Rough figures, taken from calculations and perturbed at random

bcc molybdenum, vacancy-mediated vanadium diffusion on the Mo sublattice | approximate DFT-r2SCAN | three-dimensional migration energy: 1.6 eV
C (Fd-3m), interstitial Hf diffusion, diamond-cubic, charge 0 | approximate r2SCAN | migration enthalpy (in all three dimensions): 3.59 eV
Al2O3, vacancy-mediated Ca_Al (V_Al partner), q = -4, θ-phase | approximate r2SCAN (remark: r2SCAN's barrier changed by +0.33 eV from the smaller supercell to the larger, so it may not be converged in the cell's size) | migration barrier (along [0 1 0]): 2.73 eV
BAs, -1 state of interstitial Cl, zinc-blende | approximate r2SCAN | kinetic barrier to long-range diffusion (in all three dimensions): 1.78 eV
Y2O3 (Ia-3), Co in interstitial configuration in the +1 charge state, bixbyite, unpaired electrons: 2 | approximate r2SCAN | migration barrier (in all three dimensions): 0.85 eV
WS2 (P63/mmc), Co on interstitial sites with charge 0, bulk 2H, unpaired electrons: 1 | approximate HSE06 | migration barrier (within the (0 0 1) plane): 0.63 eV
GeO2, substitutional Ga on the Ge sublattice diffusing with a Ge vacancy, q = -5, rutile | approximate r2SCAN (remark: The guest and the vacancy have formal charges of one sign, so they may repel, and be kept together only by the definition) | migration enthalpy (along [1 -1 0]): 2.77 eV
Ta (Im-3m), diffusing N interstitials, bcc | approximate r2SCAN | energy barrier for diffusion (excluding formation) (in all three dimensions): 1.66 eV
Cu2O, interstitially diffusing Ga in charge state +1, cuprite | approximate HSE06 | activation energy for migration (in all three dimensions): 0.25 eV
TiO2, vacancy-assisted Hf on Ti sites (with V_Ti) in the -4 charge state, rutile | approximate HSE06 | energy barrier for diffusion (excluding formation) (along [0 0 1]): 2.86 eV
Ge, mobile interstitial As [+1], diamond-cubic | approximate r2SCAN | migration barrier (in all three dimensions): 0.02 eV
HfSiO4 (I41/amd), diffusing Au interstitials in charge state +1, zircon-type | approximate r2SCAN | activation energy for migration (along [0 0 1]): 0.21 eV
InP (F-43m), Cr atom at an interstitial site carrying total charge +1, zinc-blende, unpaired electrons: 5 | approximate r2SCAN | activation energy for migration (in all three dimensions): 1.11 eV
CdTe (F-43m), W in interstitial configuration in charge state +1, zinc-blende, unpaired electrons: 3 | approximate r2SCAN (remark: The search reached its limit of time before it had tried every likely hop, so a lower path is likelier than usual; If the spin changes on the way, to 5 unpaired electrons, the barrier in r2SCAN could be as low as 0.75 eV) | migration barrier (in all three dimensions): 0.77 eV
SrTiO3 (I4/mcm), P on interstitial sites, q = +5, tetragonal | approximate r2SCAN | rate-limiting migration barrier (in all three dimensions): 2.62 eV
wurtzite BeO, interstitial K with charge +1 | approximate r2SCAN | energy barrier for diffusion (excluding formation) (within the (0 0 1) plane): 1.07 eV